Calculated results with some random noise added

When a nearest-neighbor pair of interstitial Be and In replacing a Ga atom in wurtzite GaN is calculated with approximate HSE06, the binding energy in the neutral charge state is 0.15 eV.